Calculated results with some random noise added

| Crystal | Symmetry | System | Method | Remark | Result |
|---|---|---|---|---|---|
| alpha-Al2O3 | R-3c | Cl on O's site next to Si on Al's site | approximate HSE06 | - | E_bind (isolated defects minus complex) for (Cl_O–Si_Al) (q = 0) from Cl_O (q = +1) + Si_Al (q = -1) 0.86 eV |
| HfO2 | Pca21 | Sr on Hf's site next to interstitial H | approximate HSE06 | the host may rearrange around Sr_Hf–H_i(+2); the host may rearrange around Sr_Hf–H_i(+1) | (+2/+1) thermodynamic transition level below the conduction band edge 5.43 eV |
| 4H-SiC | P63mc | Ga on Si's site next to Mg on Si's site | approximate HSE06 | - | E_bind (isolated defects minus complex) for (Ga_Si–Mg_Si) (q = -2) from Ga_Si (q = -1) + Mg_Si (q = -1) -0.67 eV |